{"formula": "rhombohedral BeCd6Sn3Ge4Te10Se4", "sg": "R3m, no. 160", "xc": "ML-r2SCAN+rVV10", "εs": 34.7}
{"formula": "monoclinic lithium mercury sulfide (Li2HgS2)", "sg": "C2/m, no. 12", "xc": "ML-HSE06", "estimated band gap [eV]": 3.32}
{"formula": "BeF2", "sg": "I4/mcm", "xc": "ML-HSE06", "estimated band gap [eV]": 10.27}
{"formula": "trigonal ScHfSbO6", "sg": "P312, no. 149", "xc": "ML-r²SCAN", "formation energy per atom [eV per atom]": -2.90}